Estimates, from a fitted model

ML-estimated fundamental band gap [electronvolts]:
Al3In7Ga4P14: 2.18
Co0.6Fe0.4SnP3O8 [P63mc]: 3.14
GeIn2K2Se6 [Cc]: 2.31
La0.62Sc0.38H3: 2.00
ZnTeCO5: 4.33
YTa0.8Nb0.2O4: 4.61
Sn3P4: 0.87
Gd8Y2Si2Se2O17: 3.75